Machine-learning estimates, not calculations

| Compound | Space group | System | Functional | Migration barrier [eV] |
|---|---|---|---|---|
| monoclinic HfO2 | P2_1/c | iodine interstitial migration, +1 charge state | ML-predicted r²SCAN | 1.81 |